Neural-network predictions for possibly hypothetical materials (not calculations):

[ML-r2SCAN] SrSi2 in P2/m, No. 10: real part of the dielectric constant at a wavelength of 633 nm = 11
[ML-r2SCAN] PtPdGe in P4/nmm, No. 129: real part of the dielectric constant at a wavelength of 633 nm = -1